Values estimated by a neural network (not calculations)

When titanium aluminide (101) bonded to tungsten trioxide (−101) (monoclinic tungsten trioxide structure) is calculated with ML-r²SCAN+rVV10 with HSE06 band edges, the barrier height ΦBn is -0.1 eV.
We ran ML-r²SCAN+U on antimony trioxide (011) [Cmcm, no. 63] and found that its ionization energy is 6.0 eV.